Surrogate-model predictions

Calculations on a nearest-neighbor pair of indium substituting for aluminum and a Ge_Al substitution in wurtzite AlN [P63mc] with ML-estimated HSE06 yield a binding energy (positive if they attract) (Ge_Al(+1) + In_Al(0) → Ge_Al–In_Al(+1)) of 0 eV.

With ML-r2SCAN, we obtain for Re in interstitial configuration [0] in Si (diamond-cubic) an activation energy for migration of 1.57 eV.

Calculations on Ga migration by the interstitial mechanism in Si2N2O [Cmc21] (orthorhombic, charge -1) with estimated r2SCAN yield a migration barrier of 0.9 eV.

Calculations on a complex of carbon substituting for zirconium and zinc in place of one silicon atom in zircon (ZrSiO4) with surrogate HSE06 yield a E_B (neutral) of 1.66 eV.

With ML-estimated r2SCAN, we obtain for interstitially diffusing B carrying total charge -1 in WSe2 [P63/mmc] (bulk 2H) a migration barrier of 1.22 eV.

With ML-HSE06, we obtain for the As_Ga-K_i complex in zinc-blende GaAs [F-43m] an energy gain upon As_Ga(0) + K_i(+1) → As_Ga–K_i(+1) of 0.37 eV.

With surrogate HSE06, we obtain for a complex of the Si interstitial and a single Li interstitial at nearest-neighbour separation in α-quartz SiO2 a binding energy (positive if they attract) (Li_i(+1) + Si_i(-1) → Li_i–Si_i(0)) of 2.15 eV.

Calculations on S on O's site next to Y on Ga's site in beta-Ga2O3 [C2/m] with ML-estimated HSE06 yield a binding energy (positive if they attract) (S_O(+4) + Y_Ga(0) → S_O–Y_Ga(+4)) of 0.05 eV.

Calculations on Ge interstitial [+4] in LaAlO3 (rhombohedral) with ML-r2SCAN yield an energy barrier for diffusion (excluding formation) of 1.93 eV.

With ML-HSE06, we obtain for Ge migration by the interstitial mechanism in SnO [P4/nmm] (tetragonal, charge +2) an activation energy for migration of 0.87 eV.

Calculations on the Be_i-Li_i pair in diamond with estimated HSE06 (remark: shallow levels aren't counted) yield a +1/0 thermodynamic level below the CBM of 1.22 eV.

With ML-HSE06, we obtain for a complex of As on the B site and an extra, interstitial F atom in zinc-blende BAs a binding energy for E_F pinned at the valence band's top of 0.47 eV.

Calculations on the +2 state of the Co interstitial in 4H-SiC with estimated r2SCAN yield a long-range migration barrier of 2.36 eV.

Calculations on a complex of substitutional Na on the Zr sublattice and the O vacancy in m-ZrO2 with ML-estimated HSE06 yield a stabilization energy of the pair in Na_Zr(-1) + v_O(+2) → Na_Zr–v_O(+1) of 1.33 eV.

Calculations on Re at a Zn site paired with interstitial K in zinc-blende ZnSe [F-43m] with ML-HSE06 yield a reaction energy gain for Re_Zn(+2) + K_i(+1) → Re_Zn–K_i(+3) of -0.6 eV.

Calculations on Al on Zr's site next to a vacancy of O in HfZrO4 [Pc] (an ordered alloy) with ML-estimated HSE06 (remark: shallow levels aren't counted) yield a transition level below conduction band (+2/+1) of 4.91 eV.

With ML-HSE06, we obtain for Ag at a Hf site next to a Hf vacancy in monoclinic HfO2 [P21/c] (remark: shallow levels aren't counted) a ε(-4/-5) above the valence band maximum of 2.6 eV.

With estimated HSE06, we obtain for a complex of a Fe atom occupying an In site and Te at an As site in In0.5Ga0.5As, with In and Ga in alternate (001) planes (the real alloy is mostly random) a charge-neutral pair binding energy of 0.8 eV.

Calculations on the Cd_Cu-W_Cu complex in cuprite (Cu2O) with ML-estimated HSE06 yield a defect-pair binding energy for Cd_Cu(+1) + W_Cu(0) → Cd_Cu–W_Cu(+1) of 0.28 eV.

With estimated HSE06, we obtain for Sn on Cd's site next to W on Cd's site in zinc-blende CdTe (remark: shallow levels aren't counted) a +2/+1 thermodynamic level (from VBM) of 0.81 eV.

With ML-predicted HSE06, we obtain for Al on Si's site next to Lu on Hf's site in hafnon, HfSiO4 (remark: shallow levels aren't counted) a transition level above valence band (+1/0) of 0.21 eV.

With estimated HSE06, we obtain for a W_In substitution next to a W_In substitution in bixbyite In2O3 [Ia-3] an equilibrium binding energy at the conduction band's bottom of -0.97 eV.

With ML-predicted HSE06, we obtain for the 1NN complex of Zn at a site normally held by Ge with the Zn_Ge substitutional defect in α-Ge a charge-conserving binding energy for Zn_Ge(-2) + Zn_Ge(-2) + 3 h⁺ → Zn_Ge–Zn_Ge(-1) of -0.11 eV.

With ML-HSE06, we obtain for the O_N-Ta_Ga complex in wurtzite GaN a binding energy (positive if they attract) (O_N(+1) + Ta_Ga(+1) → O_N–Ta_Ga(+2)) of -0.51 eV.

With ML-predicted HSE06, we obtain for the nearest-neighbour configuration of Mg at a site normally held by Zn and Ti on the In sublattice in crystalline InGaZnO4, with Ga and Zn ordered in rows a defect-pair binding energy for Mg_Zn(0) + Ti_In(+1) → Mg_Zn–Ti_In(+1) of 0.04 eV.

Calculations on the Ca_Al-Sr_Al complex in θ-Al2O3 [C2/m] with ML-HSE06 yield a binding energy (positive if they attract) (Ca_Al(+1) + Sr_Al(+1) → Ca_Al–Sr_Al(+2)) of 0.63 eV.

Calculations on migration of interstitial Ni in InP [F-43m] (zinc-blende, charge +1) with surrogate HSE06 yield a kinetic barrier to long-range diffusion of 0.6 eV.

Calculations on a vacant Y site adjacent to Zn on the Y sublattice in cubic Y2O3 [Ia-3] with estimated HSE06 (remark: shallow levels aren't counted) yield a CBM-referenced depth of ε(-2/-3) of 3.44 eV.

With ML-predicted HSE06, we obtain for Zr_i(+4) in YF3 (orthorhombic) a rate-limiting migration barrier of 2.29 eV.

Calculations on interstitial nitrogen beside yttrium substituting for zinc in zinc-blende ZnTe with ML-estimated HSE06 yield a Fermi-level-dependent binding energy at the conduction band's bottom of 0.54 eV.

With surrogate HSE06, we obtain for a complex of Zr substituting for La and interstitial Be in hexagonal La2O3 (remark: shallow levels aren't counted) a ε(+1/0) referenced to the valence band edge of 4.8 eV.

With ML-predicted HSE06, we obtain for P on O's site next to a vacancy of O in rutile TiO2 (remark: shallow levels aren't counted) a thermodynamic charge transition level (+7/+1) from the valence band of 2.03 eV.